Surrogate-model predictions for possibly hypothetical materials:

ML-r2SCAN+rVV10 with HSE06 band edges run on rhombohedral AlF3(0001) on monoclinic TaON(100) finished: barrier height for holes going from AlF3 to TaON = -4.05 eV
ML-r2SCAN+rVV10 with HSE06 band edges run on Pnna GeAsSe(001) on Fd-3m Si(111) finished: barrier height for holes going from GeAsSe to Si = -0.61 eV
ML-r2SCAN+rVV10 with HSE06 band edges run on trigonal HfS2(0001) on cubic BaSnO3(100) finished: barrier height for holes going from HfS2 to BaSnO3 = -0.30 eV
ML-r2SCAN+rVV10 with HSE06 band edges run on rhombohedral TlErS2(0001) on orthorhombic Pb3O4(100) (remark: 4f levels left out) finished: barrier height for holes going from TlErS2 to Pb3O4 = 1.86 eV
ML-r2SCAN+rVV10 with HSE06 band edges run on cubic InSb(110) on cubic PtP2(110) finished: barrier height for holes going from InSb to PtP2 = 0.39 eV
ML-r2SCAN+rVV10 with HSE06 band edges run on C2/c CaAl4O7(11-1) on R-3 YI3(0001) finished: barrier height for holes going from CaAl4O7 to YI3 = -0.42 eV
ML-r2SCAN+rVV10 with HSE06 band edges run on rhombohedral Sb2Te3(0001) on tetragonal BaTiO3(110) finished: barrier height for holes going from Sb2Te3 to BaTiO3 = 2.15 eV
ML-r2SCAN+rVV10 with HSE06 band edges run on hexagonal MoTe2(0001) on monoclinic Ba2TiO4(10-1) finished: barrier height for holes going from MoTe2 to Ba2TiO4 = 1.48 eV
ML-r2SCAN+rVV10 with HSE06 band edges run on P-3m1 HfSe2(0001) on Immm K2PtS2(011), fit 2 finished: barrier height for holes going from HfSe2 to K2PtS2 = -0.35 eV
ML-r2SCAN+rVV10 with HSE06 band edges run on hexagonal WS2(0001) on trigonal Ge2As2Te5(0001) finished: barrier height for holes going from WS2 to Ge2As2Te5 = -0.65 eV
ML-r2SCAN+rVV10 with HSE06 band edges run on cubic ScAuSn(110) on cubic LiZnN(110) finished: barrier height for holes going from ScAuSn to LiZnN = 1.60 eV
ML-r2SCAN+rVV10 with HSE06 band edges run on P21/c Sr2B2O5(101) on P31c Si3N4(10-10) finished: barrier height for holes going from Sr2B2O5 to Si3N4 = -1.51 eV
ML-r2SCAN+rVV10 with HSE06 band edges run on Y2GeSe5(10-1) (C2/c) on orthorhombic Pb3O4(110) finished: barrier height for holes going from Y2GeSe5 to Pb3O4 = 0.52 eV
ML-r2SCAN+rVV10 with HSE06 band edges run on orthorhombic SnS(100) on rhombohedral InF3(0001), coincidence cell 3 finished: barrier height for holes going from SnS to InF3 = 5.24 eV
ML-r2SCAN+rVV10 with HSE06 band edges run on trigonal SrZn2P2(10-11) on monoclinic TaON(11-1) finished: barrier height for holes going from SrZn2P2 to TaON = 2.71 eV
ML-r2SCAN+rVV10 with HSE06 band edges run on rhombohedral KLaO2(10-11) on tetragonal Cu2CdSnS4(103) finished: barrier height for holes going from KLaO2 to Cu2CdSnS4 = -1.16 eV
ML-r2SCAN+rVV10 with HSE06 band edges run on tetragonal BaTe2(101) on tetragonal Cu2ZnSnS4(001) finished: barrier height for holes going from BaTe2 to Cu2ZnSnS4 = 0.51 eV
ML-r2SCAN+rVV10 with HSE06 band edges run on P63/mmc BaAgSb(0001) on P21/c As2Se3(010) finished: barrier height for holes going from BaAgSb to As2Se3 = 1.60 eV
ML-r2SCAN+rVV10 with HSE06 band edges run on tetragonal Ba4As2O(001) on triclinic In4Sn3O12(100) finished: barrier height for holes going from Ba4As2O to In4Sn3O12 = 3.20 eV
ML-r2SCAN+rVV10 with HSE06 band edges run on Fm-3m BaF2(111) on Fd-3m Ge(100) finished: barrier height for holes going from BaF2 to Ge = -5.83 eV
ML-r2SCAN+rVV10 with HSE06 band edges run on Fm-3m LiBr(110) on F-43m SiC(110) finished: barrier height for holes going from LiBr to SiC = -1.83 eV
ML-r2SCAN+rVV10 with HSE06 band edges run on hexagonal Na3Sb(0001) on trigonal ZrSe2(0001) finished: barrier height for holes going from Na3Sb to ZrSe2 = 0.56 eV
ML-r2SCAN+rVV10 with HSE06 band edges run on R-3m NiBr2(0001) on I-42d CuBSe2(101) finished: barrier height for holes going from NiBr2 to CuBSe2 = -1.93 eV
ML-r2SCAN+rVV10 with HSE06 band edges run on tetragonal MnO2(100) on rhombohedral Sb2Te3(0001) finished: barrier height for holes going from MnO2 to Sb2Te3 = -1.66 eV